Estimates from a network trained on simulations for known or invented materials (not simulated directly)

We ran ML-r2SCAN+rVV10 with HSE06 band edges on the Al5C3N (0001) (P63/mmc)/CsPbCl3 (110) (Pm-3m) interface and found that its VBM of the film relative to the substrate is 0.59 eV.
When the Cu3TaTe4 (110) (P-43m)/TiS2 (0001) (P-3m1) interface is calculated with ML-r2SCAN+rVV10 with HSE06 band edges, the VBM of the film relative to the substrate is 0.26 eV.
When the GaAs (110) (F-43m)/Rb2O (111) (Fm-3m) interface is calculated with ML-r2SCAN+rVV10 with HSE06 band edges, the VBM of the film relative to the substrate is -0.47 eV.
When the NiBr2 (0001) (R-3m)/CsH (100) (Fm-3m) interface is calculated with ML-r2SCAN+rVV10 with HSE06 band edges, the VBM of the film relative to the substrate is -1.92 eV.
We ran ML-r2SCAN+rVV10 with HSE06 band edges on the MgNb2O6 (100) (Pbcn)/WSe2 (0001) (P63/mmc) interface, coincidence cell 2 and found that its VBM of the film relative to the substrate is -1.21 eV.
We ran ML-r2SCAN+rVV10 with HSE06 band edges on the KErS2 (10-14) (R-3m)/La2O3 (0001) (P-3m1) interface (remark: 4f levels left out) and found that its VBM of the film relative to the substrate is 1.25 eV.
We ran ML-r2SCAN+rVV10 with HSE06 band edges on I-42d CuInTe2(103) on Fm-3m GeTe(100) and found that its VBM of the film relative to the substrate is -0.41 eV.
We ran ML-r2SCAN+rVV10 with HSE06 band edges on Fm-3m LaN(100) on I-42d CuInTe2(110) and found that its VBM of the film relative to the substrate is -0.44 eV.